Compound, Functional, Remark, Work of separation [J/m²]
L21 Co₂MnSn(111)/hexagonal ZnS(0001)A stack, ML-r2SCAN+rVV10, this method failed a lab check, 2.25
α-Ta(110)/cubic Li₂Te(111) stack, ML-r2SCAN+rVV10, this method failed a lab check, 0.89
"rhombohedral YOF(01-12)/rhombohedral MoS₂(0001) stack, coincidence cell 2", ML-r2SCAN+rVV10, this method failed a lab check, 0.33
"hcp Os(10-11)/cubic ZnSe(110) stack, coincidence cell 2", ML-r2SCAN+rVV10, this method failed a lab check, 2.21